# Neural-network predictions for known or invented materials

Task: estimate the ML-HSE06+SOC result for the Si0.75Ge0.21875Sn0.03125/Al0.0625Ga0.9375As0.375P0.625 heterojunction, (001) orientation, at the in-plane lattice constant of GaAs.
Answer: predicted second layer's gap 1.6 eV

Task: estimate the ML-HSE06+SOC result for the Mg0.125Cd0.1875Zn0.6875O/ZnO heterojunction, (10−10) orientation, at the in-plane lattice constant of GaN.
Answer: predicted second layer's gap 2.5 eV

Q: What does ML-HSE06+SOC give for the InAs/InPSb (6.25% Sb) heterojunction, (001) orientation, at the in-plane lattice constant of InP?
A: The predicted second layer's gap is 1.1 eV.

Q: What does ML-HSE06+SOC give for the In0.5625Al0.3125Ga0.125As/Al0.75Ga0.25As0.25Sb0.75 heterojunction, (001) orientation, at the in-plane lattice constant of InP?
A: The predicted second layer's gap is 1.2 eV.

Q: What does ML-HSE06+SOC give for the InAlSb (81.25% In)/In0.1875Al0.0625Ga0.75Sb heterojunction, (110) orientation, at the in-plane lattice constant of CdTe?
A: The predicted second layer's gap is 0.16 eV.

Task: estimate the ML-HSE06+SOC result for the AlGaN (56.25% Al)/InAlN (12.5% In) heterojunction, (0001) orientation, at the in-plane lattice constant of GaN.
Answer: predicted second layer's gap 4.4 eV

Q: What does ML-HSE06+SOC give for the InAlN (18.75% In)/ZnO heterojunction, (0001) orientation, at the in-plane lattice constant of Al0.1875Ga0.8125N?
A: The predicted second layer's gap is 2.5 eV.

Task: estimate the ML-HSE06+SOC result for the InGaAs (18.75% In)/Al0.8125Ga0.1875As0.75Sb0.25 heterojunction, (001) orientation, at the in-plane lattice constant of GaAs.
Answer: predicted second layer's gap 1.4 eV

Q: What does ML-HSE06+SOC give for Zn0.1875Mg0.8125S/Si0.75Ge0.25 on Si0.625Ge0.375(001)?
A: The predicted second layer's gap is 1.0 eV.

Task: estimate the ML-HSE06+SOC result for the AlGaSb (62.5% Al)/InP heterojunction, (001) orientation, at the in-plane lattice constant of In0.75Al0.25As.
Answer: predicted second layer's gap 1.2 eV

Q: What does ML-HSE06+SOC give for the InAlSb (25% In)/AlGaSb (87.5% Al) heterojunction, (001) orientation, at the in-plane lattice constant of In0.3125Ga0.6875Sb?
A: The predicted second layer's gap is 1.3 eV.

Task: estimate the ML-HSE06+SOC result for the AlGaAs (12.5% Al)/AlAs heterojunction, (001) orientation, at the in-plane lattice constant of Si0.75Ge0.25.
Answer: predicted second layer's gap 1.7 eV

Q: What does ML-HSE06+SOC give for the Al0.875Ga0.125P0.6875As0.3125/In0.1875Al0.1875Ga0.625P heterojunction, (001) orientation, at the in-plane lattice constant of AlAs0.4375P0.5625?
A: The predicted second layer's gap is 2.2 eV.

Task: estimate the ML-HSE06+SOC result for the GaSb/InGaSb (12.5% In) heterojunction, (001) orientation, at the in-plane lattice constant of InAs.
Answer: predicted second layer's gap 0.46 eV

Task: estimate the ML-HSE06+SOC result for the ZnSe/Al0.375Ga0.625As0.8125P0.1875 heterojunction, (110) orientation, at the in-plane lattice constant of GaAs.
Answer: predicted second layer's gap 1.9 eV

Task: estimate the ML-HSE06+SOC result for AlAs0.25P0.75/MgS on GaAs(001).
Answer: predicted second layer's gap 4.5 eV